- orthorhombic Hf2Sn3Si (Pmma): ML-GGA-PBEsol resistivity ρ at 300 K 26.0 μΩ-cm
- cubic Fe3NiB (Pm-3m): ML-GGA-PBEsol resistivity ρ at 300 K 36.7 μΩ-cm
- trigonal Er3Al5In10NiRh2 (P3): ML-r²SCAN resistivity ρ at 300 K 29.4 μΩ-cm
- Sr6Os3Pd5W (P63/mmc): ML-PBEsol+SOC resistivity ρ at 300 K 67 μΩ-cm
- monoclinic Y6BeO5 (C2/m): ML-r²SCAN resistivity ρ at 300 K 38.7 μΩ-cm
- tetragonal Co3SnSi (P4/nmm): ML-PBEsol+SOC resistivity ρ at 300 K 28.7 μΩ-cm
- Ti4Be3In2Co9 (P-6m2): ML-r²SCAN resistivity ρ at 300 K 49 μΩ-cm
- hexagonal FeCoGe2 (P6/mmm): ML-r²SCAN resistivity ρ at 300 K 28.1 μΩ-cm
- rhombohedral Zn2AgB3 (R-3m): ML-r²SCAN resistivity ρ at 300 K 10.7 μΩ-cm
- tetragonal Ga3Si6Sn4Rh2 (P4/mbm): ML-r²SCAN resistivity ρ at 300 K 57 μΩ-cm
- cubic Zr3AlSe4 (Pm-3m): ML-r²SCAN resistivity ρ at 300 K 70 μΩ-cm
- orthorhombic Pr2AuP3 (Pnma): ML-r²SCAN resistivity ρ at 300 K 84 μΩ-cm
- HfNb2Ag3 (P4/nmm): ML-r²SCAN resistivity ρ at 300 K 18.5 μΩ-cm
- rhombohedral Ge2AsS (R-3m): ML-GGA-PBEsol resistivity ρ at 300 K 20.7 μΩ-cm
- tetragonal Tb4Al10GaAg2Rh (P4/mmm): ML-r²SCAN resistivity ρ at 300 K 19.8 μΩ-cm
- Ba4NiRhZn2 (P-6m2): ML-r²SCAN resistivity ρ at 300 K 52 μΩ-cm
- rhombohedral MgNb7B6C4 (R-3): ML-r²SCAN resistivity ρ at 300 K 65 μΩ-cm
- rhombohedral LaZrN2 (R-3m): ML-GGA-PBEsol resistivity ρ at 300 K 19.4 μΩ-cm
- orthorhombic SrLi2Zn4 (Immm): ML-r²SCAN resistivity ρ at 300 K 20.4 μΩ-cm
- hexagonal Y8Te (P-62m): ML-PBEsol+SOC resistivity ρ at 300 K 126 μΩ-cm
- trigonal Te2C (P-3m1): ML-r²SCAN resistivity ρ at 300 K 30.6 μΩ-cm
- tetragonal Sr4Hf35Zn8In28Fe5 (P-4m2): ML-r²SCAN resistivity ρ at 300 K 82 μΩ-cm
- VPd15In4 (P4/mmm): ML-r²SCAN resistivity ρ at 300 K 34.5 μΩ-cm
- orthorhombic Y2FeNi3Si4 (C222): ML-r²SCAN resistivity ρ at 300 K 20.4 μΩ-cm